# Values estimated by a neural network for known or invented materials (not calculations)

Calculations on Ag (001) bonded to LiCl (110) with ML-r2SCAN+rVV10 (remark: this method failed a lab check) yield a work of separation of 0.5 J/m².
Calculations on Sb (0001) bonded to LaInO$_{3}$ (001) with ML-r2SCAN+rVV10 (remark: this method failed a lab check) yield a work of separation of 0.5 J/m².
Calculations on Bi (0001) bonded to BaO-terminated BaZrO$_{3}$ (001) with ML-r2SCAN+rVV10 (remark: this method failed a lab check) yield a work of separation of 0.3 J/m².
Calculations on Na(110) on Mo2C(101) (ζ-Fe2N structure) with ML-r2SCAN+rVV10 (remark: this method failed a lab check) yield a work of separation of 1.4 J/m².
Calculations on Os (0001) bonded to CaF$_{2}$ (111) with ML-r2SCAN+rVV10 (remark: this method failed a lab check) yield a work of separation of 0.5 J/m².
Calculations on Au (001) bonded to AlN (10$\bar{1}$0) with ML-r2SCAN+rVV10 (remark: this method failed a lab check) yield a work of separation of 1.9 J/m².
Calculations on Mg (0001) bonded to Ta$_{3}$N$_{5}$ (011) with ML-r2SCAN+rVV10 (remark: this method failed a lab check) yield a work of separation of 1.3 J/m².
Calculations on Tl(0001) on Y2SiO5(001) (X2 oxyorthosilicate structure) with ML-r2SCAN+rVV10 (remark: this method failed a lab check) yield a work of separation of 0.6 J/m².
Calculations on Sn (100) bonded to MgB$_{2}$ (10$\bar{1}$1) with ML-r2SCAN+rVV10 (remark: this method failed a lab check) yield a work of separation of 1.5 J/m².
Calculations on CuPd (110) bonded to Zr-terminated CaZrO$_{3}$ (010) with ML-r2SCAN+rVV10 (remark: this method failed a lab check) yield a work of separation of 1.4 J/m².
With ML-r2SCAN+rVV10, we obtain for Fe (110) bonded to baddeleyite-type ZrO$_{2}$ ($\bar{1}$11) (remark: this method failed a lab check) a work of separation of 1.7 J/m².
Calculations on Ir (111) bonded to Al-terminated V$_{2}$AlC (0001) with ML-r2SCAN+rVV10 (remark: this method failed a lab check) yield a work of separation of 4.9 J/m².
With ML-r2SCAN+rVV10, we obtain for Ag (001) bonded to CoSi (001) (remark: this method failed a lab check) a work of separation of 2.2 J/m².
Calculations on Zn(0001) on PbWO4(001) (scheelite structure) with ML-r2SCAN+rVV10 (remark: this method failed a lab check) yield a work of separation of 0.4 J/m².
With ML-r2SCAN+rVV10, we obtain for Ta(110) on TaSi2(10−11) (C40 structure) (remark: this method failed a lab check) a work of separation of 4.3 J/m².
Calculations on Sn (100) bonded to MgWO$_{4}$ (010) with ML-r2SCAN+rVV10 (remark: this method failed a lab check) yield a work of separation of 0.4 J/m².
Calculations on Ni(001) on ReB2(11−20) (rhenium diboride structure) with ML-r2SCAN+rVV10 (remark: this method failed a lab check) yield a work of separation of 5.3 J/m².
Calculations on Ba (110) bonded to AlN (11$\bar{2}$0) with ML-r2SCAN+rVV10 (remark: this method failed a lab check) yield a work of separation of 1.2 J/m².
With ML-r2SCAN+rVV10, we obtain for Cu (111) bonded to brookite-type TiO$_{2}$ (001) (remark: this method failed a lab check) a work of separation of 1.0 J/m².
With ML-r2SCAN+rVV10, we obtain for Pt(001) on OsO2(101) (rutile structure) (remark: this method failed a lab check) a work of separation of 2.4 J/m².
Calculations on Pd(111) on PtCoO2(01−12) (delafossite structure) with ML-r2SCAN+rVV10 (remark: this method failed a lab check) yield a work of separation of 2.3 J/m².
With ML-r2SCAN+rVV10, we obtain for Au(001) on Nb2O5(100) (B-type pentoxide structure) (remark: this method failed a lab check) a work of separation of 0.6 J/m².
With ML-r2SCAN+rVV10, we obtain for Fe (110) bonded to YOF (0001) (remark: this method failed a lab check) a work of separation of 0.6 J/m².
Calculations on Al (001) bonded to TaN-terminated Ta$_{2}$N (10$\bar{1}$1) with ML-r2SCAN+rVV10 (remark: this method failed a lab check) yield a work of separation of 2.4 J/m².